ML-r2SCAN+rVV10 with HSE06 band edges predicts that the R-3m yttrium oxyfluoride (0001)/I-42d silver gallium sulfide (110) interface has a valence band discontinuity ΔEv (positive if higher in YOF) of -1.94 eV. ML-r2SCAN+rVV10 with HSE06 band edges predicts that the P4/mbm rubidium tetrafluoroaluminate (001)/R-3m yttrium oxyfluoride (0001) interface has a valence band discontinuity ΔEv (positive if higher in RbAlF4) of 0.14 eV. ML-r2SCAN+rVV10 with HSE06 band edges gives the Fm-3m cadmium oxide (100)/R-3m SrNiF6(11-20) interface a valence band discontinuity ΔEv (positive if higher in CdO) of 2.55 eV. ML-r2SCAN+rVV10 with HSE06 band edges predicts that the P63/mmc indium monoselenide (0001)/Pbam calcium orthostannate (010) interface has a valence band discontinuity ΔEv (positive if higher in InSe) of 0.96 eV. ML-r2SCAN+rVV10 with HSE06 band edges predicts that Fm-3m HfO2(110) on Immm RbO(001), fit 2 has a valence band discontinuity ΔEv (positive if higher in HfO2) of -4.15 eV. ML-r2SCAN+rVV10 with HSE06 band edges gives the P-3m1 zirconium disulfide (0001)/P63mc cadmium sulfide (10-10) interface a valence band discontinuity ΔEv (positive if higher in ZrS2) of -0.55 eV. ML-r2SCAN+rVV10 with HSE06 band edges predicts that the R-3c gallium oxide (01-12)/I-42d copper gallium diselenide (101) interface has a valence band discontinuity ΔEv (positive if higher in Ga2O3) of -2.97 eV. ML-r2SCAN+rVV10 with HSE06 band edges predicts that F-43m ZnTe(110) on R-3m NaInS2(10-14) has a valence band discontinuity ΔEv (positive if higher in ZnTe) of 1.53 eV. ML-r2SCAN+rVV10 with HSE06 band edges predicts that the I41/amd BaCu2O2(100)/Cmc21 disilicon dinitride oxide (100) interface has a valence band discontinuity ΔEv (positive if higher in BaCu2O2) of 3.10 eV. ML-r2SCAN+rVV10 with HSE06 band edges predicts that the Fm-3m calcium sulfide (100)/F-43m aluminum phosphide (100) interface, lattice match 2 has a valence band discontinuity ΔEv (positive if higher in CaS) of -1.20 eV. ML-r2SCAN+rVV10 with HSE06 band edges gives the C2221 Y3TaO7(010)/Pbam Bi2Al4O9(001) interface a valence band discontinuity ΔEv (positive if higher in Y3TaO7) of -0.15 eV. ML-r2SCAN+rVV10 with HSE06 band edges gives the R-3c lanthanum aluminate (01-12)/Ia-3 gadolinium oxide (110) interface (remark: 4f levels left out) a valence band discontinuity ΔEv (positive if higher in LaAlO3) of 0.78 eV. ML-r2SCAN+rVV10 with HSE06 band edges predicts that the I4/mmm OsAl2(110)/Pm-3m barium stannate (100) interface has a valence band discontinuity ΔEv (positive if higher in OsAl2) of 2.94 eV. ML-r2SCAN+rVV10 with HSE06 band edges gives the P-6m2 gallium selenide (0001)/Pnma strontium zinc oxide (001) interface a valence band discontinuity ΔEv (positive if higher in GaSe) of 0.97 eV. ML-r2SCAN+rVV10 with HSE06 band edges gives the Imma magnesium heptaboride (010)/Fm-3m sodium bromide (100) interface a valence band discontinuity ΔEv (positive if higher in MgB7) of 2.96 eV. ML-r2SCAN+rVV10 with HSE06 band edges gives the P-3m1 CaMg2Bi2(0001)/P63/mmc gallium(II) sulfide (0001) interface a valence band discontinuity ΔEv (positive if higher in CaMg2Bi2) of 2.71 eV.